Machine-learning estimates, not calculations

ML-estimated r²SCAN gives migration of the C_Mo–V_Mo pair in Mo a migration barrier of 1.57 eV.
ML-estimated r²SCAN predicts that P_i migration in cuprite Cu2O (singly positive) has a migration barrier of 0.74 eV.
estimated r²SCAN gives Sb migration by the vacancy mechanism in Sc2O3 [Ia-3] (bixbyite, on Sc's site, paired with a vacancy of Sc, charge -1) a migration barrier of 2.9 eV.
surrogate r²SCAN gives Ta_i migration in Si (singly negative) a migration barrier of 2.16 eV.